Estimated by a model fitted to DFT

crystal & symmetry & case & functional & remark & result \\
\hline
Si$_{2}$N$_{2}$O & Cmc2$_{1}$ & germanium–fluorine complex (Ge$_\text{Si}$–F$_\text{N}$) & estimated HSE06 hybrid DFT & - & binding energy for E$_{F}$ = E$_{v}$ + E$_{g}$/2 (positive if bound) 1.41 eV \\
4H-SiC & - & selenium–oxygen complex (Se$_\text{Si}$–O$_\text{C}$) & surrogate HSE06 hybrid DFT & - & binding energy for n-type limit, E$_{F}$ = E$_{c}$ (positive if bound) 2.44 eV \\
HfZrO4 & Pc & Na on Hf's site next to Y on Hf's site, an ordered alloy & ML-predicted HSE06 hybrid DFT & - & binding energy for Na$_\text{Hf}^{3-}$ + Y$_\text{Hf}^{-}$ -> (Na$_\text{Hf}$-Y$_\text{Hf}$)$^{4-}$ (positive if bound) -0.43 eV \\
c-In$_{2}$O$_{3}$ & - & zinc–calcium complex (Zn$_\text{In}$–Ca$_\text{In}$) & surrogate HSE06 hybrid DFT & shallow levels aren't counted & (-/2-) thermodynamic transition level above the valence band edge 1.5 eV \\
cubic diamond (C) & - & sodium–germanium complex (Na$_\text{i}$–Ge$_\text{C}$) & surrogate HSE06 hybrid DFT & - & binding energy for Ge$_\text{C}^{0}$ + Na$_\text{i}^{+}$ -> (Ge$_\text{C}$-Na$_\text{i}$)$^{+}$ (positive if bound) -0.12 eV \\
ferroelectric orthorhombic HfO$_{2}$ & - & lutetium–lutetium complex (Lu$_\text{Hf}$–Lu$_\text{Hf}$) & ML-predicted HSE06 hybrid DFT & - & binding energy for Lu$_\text{Hf}^{-}$ + Lu$_\text{Hf}^{-}$ -> (Lu$_\text{Hf}$-Lu$_\text{Hf}$)$^{2-}$ (positive if bound) -0.15 eV \\
θ-Al2O3 & C2/m & Ga on Al's site next to Li on Al's site & ML-predicted HSE06 hybrid DFT & - & binding energy for Ga$_\text{Al}^{0}$ + Li$_\text{Al}^{-}$ -> (Ga$_\text{Al}$-Li$_\text{Al}$)$^{-}$ (positive if bound) -0.02 eV \\
Si & - & selenium–silver complex (Se$_\text{Si}$–Ag$_\text{Si}$) & ML-predicted HSE06 hybrid DFT & - & binding energy for neutral defects (positive if bound) 2.24 eV \\